These calculated values have been blurred a little, so none is exact

{"compound": "α-quartz silica", "space_group": "P3221", "system": "diffusion of interstitial P, charge state -1", "method": "approximate DFT-r2SCAN", "migration energy (E_m) parallel to [0 0 1] [eV]": 1.16}
{"compound": "C", "space_group": "Fd-3m", "system": "Li migration by the interstitial mechanism, diamond-cubic, charge +1", "method": "approximate DFT-r2SCAN", "three-dimensional migration energy [eV]": 1.54}
{"compound": "bixbyite yttrium oxide", "space_group": "Ia-3", "system": "Al–vacancy pair moving on the Y sublattice, charge state -3", "method": "approximate DFT-r2SCAN", "three-dimensional migration energy [eV]": 2.12}
{"compound": "rutile germanium dioxide", "space_group": "P42/mnm", "system": "diffusion of interstitial Li, charge state +1", "method": "approximate DFT-HSE06", "migration energy (E_m) parallel to [0 0 1] [eV]": 0.11}